Properties predicted by machine learning (not calculations).

When a-HfSiO4 with a crystalline Ti3ZrN4 overlayer, with 2 O/nm² at the interface is calculated with ML-DFT-r2SCAN (remark: a learned potential made the glass), the unrelaxed work of adhesion is 2.1 J/m2. When a-HfO2 with a Ta3Mn overlayer, with 4.5 O/nm² at the interface is calculated with ML-DFT-r2SCAN (remark: a learned potential made the glass), the unrelaxed work of adhesion is 3.4 J/m2. When a-HfO2 with a crystalline MoVN2 overlayer is calculated with ML-DFT-r2SCAN (remark: a learned potential made the glass), the unrelaxed work of adhesion is 2.0 J/m2. We ran ML-DFT-r2SCAN on Pd3V on amorphous HfO2 (remark: a learned potential made the glass) and found that its unrelaxed work of adhesion is 1.7 J/m2. When Pb3Pd on amorphous SiO2 is calculated with ML-DFT-r2SCAN (remark: a learned potential made the glass), the unrelaxed work of adhesion is 0.0 J/m2. We ran ML-DFT-r2SCAN on a-HfSiO4 with a crystalline Mo3WC4 overlayer (remark: a learned potential made the glass) and found that its unrelaxed work of adhesion is 0.7 J/m2. When a-HfSiO4 with a Ru3Pt overlayer, with 4.5 O/nm² at the interface is calculated with ML-DFT-r2SCAN (remark: a learned potential made the glass), the unrelaxed work of adhesion is 1.1 J/m2. We ran ML-DFT-r2SCAN on a-Al2O3 with a Sb3Zr overlayer, with 2 O/nm² at the interface (remark: a learned potential made the glass) and found that its unrelaxed work of adhesion is 1.5 J/m2. We ran ML-DFT-r2SCAN on a-Al2O3 with a crystalline Ni3Ag overlayer, with 4.5 O/nm² at the interface (remark: a learned potential made the glass) and found that its unrelaxed work of adhesion is 1.9 J/m2. When a-Al2O3 with an AlPt overlayer is calculated with ML-DFT-r2SCAN (remark: a learned potential made the glass), the unrelaxed work of adhesion is 1.8 J/m2. When AuTi on amorphous HfO2 with 2 O/nm² between them is calculated with ML-DFT-r2SCAN (remark: a learned potential made the glass), the unrelaxed work of adhesion is 3.3 J/m2. We ran ML-DFT-r2SCAN on Nb3Si on amorphous HfO2 with 4.5 O/nm² between them (remark: a learned potential made the glass) and found that its unrelaxed work of adhesion is 3.3 J/m2. When a-ZrO2 with a Sb3Sr overlayer, with 2 O/nm² at the interface is calculated with ML-DFT-r2SCAN (remark: a learned potential made the glass), the unrelaxed work of adhesion is 2.1 J/m2. We ran ML-DFT-r2SCAN on crystalline Hf3TaC4 on amorphous ZrO2 with 2 O/nm² between them (remark: a learned potential made the glass) and found that its unrelaxed work of adhesion is 4.1 J/m2. We ran ML-DFT-r2SCAN on a-HfSiO4 with a SrNi overlayer (remark: a learned potential made the glass) and found that its unrelaxed work of adhesion is 2.1 J/m2. We ran ML-DFT-r2SCAN on a-ZrO2 with a Ti3V overlayer, with 4.5 O/nm² at the interface (remark: a learned potential made the glass) and found that its unrelaxed work of adhesion is 4.1 J/m2.